Formula & Theory & Remark & Mean coordination number \\
\hline
melt-quenched amorphous GeTeSe (atomic ratio Ge:Te:Se = 4:65:31) & ML-r2SCAN+rVV10 & a learned potential made the glass & 2.3 \\
melt-quenched amorphous SiAsTeSe (atomic ratio Si:As:Te:Se = 50:28:14:8) & ML-r2SCAN+rVV10 & a learned potential made the glass & 3.3 \\
melt-quenched amorphous FeSiP (atomic ratio Fe:Si:P = 50:16:34) & ML-r2SCAN & a learned potential made the glass & 9.6 \\
a-NiWB (atomic ratio Ni:W:B = 72:5:23) & ML-r2SCAN & a learned potential made the glass & 11.9 \\